Estimates, from a fitted model

For each compound: ML-estimated elastic stiffness constant C11 [GPa]; ML-estimated bulk modulus [GPa]; ML-estimated elastic modulus [GPa]; ML-estimated enthalpy of formation from the elements [eV/atom]
S$_{0.95}$Se$_{0.05}$O$_3$, 22.1, 12.8, 21, -1.17
In2CoNi, 178, 122, 140, -0.13
HfMn$_4$Al$_8$ intermetallic, 250, 118, 200, -0.32
F$_6$MgRb$_4$, 63, 33.2, 42, -3.20
yttrium antimonide (Y$_3$Sb$_7$) (No. 229), 103, 58, 78, -0.77
zirconium platinum oxide (ZrPtO$_4$), 404, 235, 230, -2.18
Yb$_{0.08}$Nd$_{0.92}$PdCd intermetallic, 107, 75, 71, -0.68
LuSCl, 88, 31.6, 50, -2.43